{"compound": "Sc4TiNi5", "space_group": "Cmmm", "method": "ML-hybrid DFT (HSE06)", "predicted band gap [eV]": 0.00}
{"compound": "LaK(SnO₃)₂", "space_group": "Pmc2₁", "method": "ML-hybrid DFT (HSE06)", "predicted band gap [eV]": 3.48}
{"compound": "AgHgInTe3", "space_group": "P21", "method": "ML-hybrid DFT (HSE06)", "predicted band gap [eV]": 0.74}
{"compound": "Rb₃NaMo₂O₈", "space_group": "P3̄m1", "method": "ML-hybrid DFT (HSE06)", "predicted band gap [eV]": 6.08}
{"compound": "Cr₄GeSe₈", "space_group": "R3̄m", "method": "ML-hybrid DFT (HSE06)", "predicted band gap [eV]": 0.00}
{"compound": "Pb₂Re₃O₈", "space_group": "C2/m", "method": "ML-hybrid DFT (HSE06)", "predicted band gap [eV]": 0.92}
{"compound": "Sr₃P₃N₇", "space_group": "P2/c", "method": "ML-hybrid DFT (HSE06)", "predicted band gap [eV]": 4.46}
{"compound": "Sr₂CuRuO₆", "space_group": "Cm", "method": "ML-hybrid DFT (HSE06)", "predicted band gap [eV]": 0.89}
{"compound": "SrMnNp₂O₈", "space_group": "P2/c", "method": "ML-hybrid DFT (HSE06)", "predicted band gap [eV]": 2.02}
{"compound": "Cd₂Ta₂O₇ (cadmium pyrotantalate)", "space_group": "C2/m", "method": "ML-hybrid DFT (HSE06)", "predicted band gap [eV]": 4.84}
{"compound": "Ta3Rh3Te4", "space_group": "I-43d", "method": "ML-hybrid DFT (HSE06)", "predicted band gap [eV]": 0.91}
{"compound": "Na3AuAl4Si8O24", "space_group": "P2", "method": "ML-hybrid DFT (HSE06)", "predicted band gap [eV]": 4.40}